Estimates, from a fitted model

# ML-estimated shear modulus [GPa]; ML-estimated Debye temperature [K]; ML-estimated enthalpy of formation [eV/atom]; ML-estimated melting temperature T_m [K]; ML-estimated room-temperature thermal conductivity [W/(m K)]
Ni₆MoN₆ 88 505 -0.06 1492 12
Co₀.₉₄Au₀.₀₆ 76 409 0.04 1595 77
ErMnCu 39.7 259 -0.17 1233 6.9
V2GaC 116 592 -0.49 1983 31
PdMn(SiO₃)₂ 50 478 -2.4 1432 5.0
La₂SrAl₂O₇ 98 552 -3.6 2085 3.9
Ni0.54Fe0.46 76 431 -0.06 1655 120
Sr₀.₅Eu₀.₅I₂ (space group P3̄m1, trigonal) 8.5 126 -1.9 960 0.8